Output of a DFT surrogate for materials that may not exist (not simulated directly):

Calculations on Se_As in As₂SeS₂ (space group P2₁/c, no. 14) with ML-r2SCAN+rVV10 with HSE06 band edges (remark: further charges may be stable) yield a charge-state transition level (1-/0) referenced to the VBM of 1.1 eV.
Calculations on CaMgAl₄C₄ (space group P2/m, no. 10) with ML-r²SCAN yield an estimated band gap of 1.6 eV.
Calculations on DyCo3Ir2Pd12 (space group Imma) with ML-r²SCAN yield an E_form of -0.1 eV per atom.
Calculations on Mo(110) on top of corundum-structured In₂O₃(011̄2) with ML-r2SCAN+rVV10 with HSE06 band edges yield a Schottky barrier height for electrons of -0.6 eV.